Estimated by a model fitted to DFT

{"compound": "CuS(0001)/Ru(0001) stack", "method": "surrogate r2SCAN+rVV10", "work of separation [J m-2]": 2.53}
{"compound": "Ag(111)/CuInSe2(103) stack", "method": "surrogate r2SCAN+rVV10", "remark": "this method failed a lab check: work of separation", "work of separation [J m-2]": 1.24}
{"compound": "Ru2Si(100)/hexagonal MoS2(0001) stack", "method": "surrogate r2SCAN+rVV10", "remark": "this method failed a lab check: work of separation", "work of separation [J m-2]": 1.66}
{"compound": "MoGe2(001)/Cu(110) stack", "method": "surrogate r2SCAN+rVV10", "work of separation [J m-2]": 3.01}
{"compound": "NbB2(11-20)/ZnO(10-10) stack", "method": "surrogate r2SCAN+rVV10", "remark": "this method failed a lab check: work of separation", "work of separation [J m-2]": 2.51}
{"compound": "CoPt(001)/YH2(110) stack", "method": "surrogate r2SCAN+rVV10", "work of separation [J m-2]": 2.82}
{"compound": "Fd-3m ZrW2(110) on Fm-3m Al(111)", "method": "surrogate r2SCAN+rVV10", "work of separation [J m-2]": 4.26}
{"compound": "Imm2 Cu2SnTe3(101) on P4/mmm NbIr(101)", "method": "surrogate r2SCAN+rVV10", "work of separation [J m-2]": 2.2}
{"compound": "film of RuAl(110) on B-terminated Mo2B(001) (CuAl2 type)", "method": "surrogate r2SCAN+rVV10", "remark": "this method has passed no lab check, and failed one on pairs that react", "work of separation [J m-2]": 4.48}
{"compound": "Ta2Te3(20-1)/Nb2B3(010) stack", "method": "surrogate r2SCAN+rVV10", "work of separation [J m-2]": 1.6}
{"compound": "Fm-3m TiC(100) on Im-3 IrAs3(100)", "method": "surrogate r2SCAN+rVV10", "remark": "this method failed a lab check: work of separation", "work of separation [J m-2]": 1.53}
{"compound": "P63/mmc Zr(10-11) on Im-3m W(100)", "method": "surrogate r2SCAN+rVV10", "work of separation [J m-2]": 5.76}
{"compound": "Zr(0001) on Ti-ended Ti3AlC2(0001) (312 MAX structure)", "method": "surrogate r2SCAN+rVV10", "remark": "this method has passed no lab check, and failed one on pairs that react", "work of separation [J m-2]": 3.92}
{"compound": "MgAl2O4(111)/WS2(0001) stack", "method": "surrogate r2SCAN+rVV10", "work of separation [J m-2]": 0.91}
{"compound": "Pnma Fe3C(010) on R-3c Al2O3(01-12)", "method": "surrogate r2SCAN+rVV10", "remark": "this method failed a lab check: work of separation", "work of separation [J m-2]": 2.6}
{"compound": "Ba2NF(10-14)/CaGa4O7(110) stack", "method": "surrogate r2SCAN+rVV10", "work of separation [J m-2]": 1.65}
{"compound": "SrMg2N2(0001)/ZnSe2(110) stack", "method": "surrogate r2SCAN+rVV10", "work of separation [J m-2]": 1.2}
{"compound": "RuO2(101)/RbCaF3(100) stack", "method": "surrogate r2SCAN+rVV10", "remark": "this method failed a lab check: work of separation", "work of separation [J m-2]": 0.98}
{"compound": "film of Zn(0001) on SiO2(0001) (quartz structure)", "method": "surrogate r2SCAN+rVV10", "remark": "this method failed a lab check: a work of adhesion's change between two substrates", "work of separation [J m-2]": 0.21}
{"compound": "VB(111)/Ti3AlC(100) stack", "method": "surrogate r2SCAN+rVV10", "work of separation [J m-2]": 4.4}
{"compound": "Mo(100)/Bi3Se4(0001) stack", "method": "surrogate r2SCAN+rVV10", "work of separation [J m-2]": 3.08}
{"compound": "Ir2Si(100)/CuTe(001) stack", "method": "surrogate r2SCAN+rVV10", "work of separation [J m-2]": 1.69}
{"compound": "MgF2(101)/GeS(100) stack", "method": "surrogate r2SCAN+rVV10", "work of separation [J m-2]": 0.3}
{"compound": "P4mm PbTiO3(100) on Pbca ZnSb(100)", "method": "surrogate r2SCAN+rVV10", "work of separation [J m-2]": 0.41}
{"compound": "Ti2AlN(0001)/Li2ZrF6(10-10) stack", "method": "surrogate r2SCAN+rVV10", "remark": "this method failed a lab check: work of separation", "work of separation [J m-2]": 0.58}
{"compound": "Ta2Te3(20-1)/ErMg(111) stack", "method": "surrogate r2SCAN+rVV10", "work of separation [J m-2]": 1.73}
{"compound": "body-centered cubic W(110)/LuMg(111) stack", "method": "surrogate r2SCAN+rVV10", "work of separation [J m-2]": 3.21}
{"compound": "ZrGeO4(112)/BaS3(100) stack", "method": "surrogate r2SCAN+rVV10", "work of separation [J m-2]": 0.69}
{"compound": "Ca(001) on RhSi(001) (FeSi structure)", "method": "surrogate r2SCAN+rVV10", "remark": "this method has passed no lab check, and failed one on pairs that react", "work of separation [J m-2]": 2.44}
{"compound": "orthorhombic SrZrO3(101)/tetragonal BaTiO3(100) stack", "method": "surrogate r2SCAN+rVV10", "work of separation [J m-2]": 3.1}
{"compound": "Pd7Se4(010)/YRh2(100) stack", "method": "surrogate r2SCAN+rVV10", "work of separation [J m-2]": 3.25}
{"compound": "I4/mcm Cr5B3(101) on P-4m2 AlGaAs2(001) [zincblende (100)]", "method": "surrogate r2SCAN+rVV10", "remark": "this method failed a lab check: work of separation", "work of separation [J m-2]": 3.08}